monoclinic N₃Ta₂Zr₂ (C2/m, #12), nitrogen vacancy diffusion, path: the easiest by ML-r2SCAN on a learned potential's paths -> activation barrier for hopping 2.97 eV
rhombohedral O₁₂Sc₆W (R3̄, #148), oxygen-site fluorine, in the growth environment that most promotes this defect by ML-r2SCAN with HSE06 band edges (remark: further charges may be stable) -> formation energy with the Fermi level at midgap -0.67 eV
cubic AcAg₂In (Fm3̄m, #225) by ML-DFT (PBEsol) -> ΔH_f -0.32 eV atom⁻¹
cubic NaBr(110) on orthorhombic La₃TaO₇(001), fit 2 by ML-r2SCAN+rVV10 (remark: this method failed a lab check) -> ideal work of separation 0.80 J/m²
CaIr2Sr2 (I4/mmm), (102) surface by ML-DFT (r2SCAN) -> WF 2.56 eV
monoclinic B₄Mo₃Ta₂ (C2/m, #12) by ML-DFT (r2SCAN) -> bulk modulus K 304 GPa
marcasite-type NiSb₂(010) on cubic BaF₂(111) by ML-r2SCAN+rVV10 (remark: this method failed a lab check) -> ideal work of separation 0.30 J/m²
Ni2Pd13 (P-1) by ML-DFT (r2SCAN) -> estimated band-gap energy 0.00 eV
Cs2K5Li3Pt5Cl30 (P312) by ML-r2SCAN+rVV10 -> ΔH_f -1.44 eV atom⁻¹
monolayer MoTe2 on VS2 by ML-r2SCAN+rVV10 -> unrelaxed separation energy per unit area 0.35 J/m²
melt-quenched amorphous Se-Sb-Ge (31 at.% Sb and 9 at.% Ge, balance Se) by ML-DFT (r2SCAN) (remark: a learned potential made the glass) -> low-frequency dielectric constant 20.5
(302) orthorhombic CaLa₂O₄ surface (Pnma, #62) by ML-DFT (r2SCAN) -> surface formation energy 0.78 J/m²
hexagonal Hg₃In₂O₆ (P6₃/mcm, #193) by ML-DFT (r2SCAN) -> shear modulus μ 20.3 GPa
TiP on Si(111) by ML-r2SCAN with HSE06 band edges (remark: this method failed a lab check) -> n-type barrier height 0.34 eV
rhombohedral MgO₃Pt (R3c, #161) by ML-r2SCAN+U -> bulk modulus K 207 GPa
fcc Au(110) on top of YbP(101̄0) (P6̄2m) by ML-r2SCAN+rVV10 with HSE06 band edges (remark: this method failed a lab check) -> n-type barrier height 0.49 eV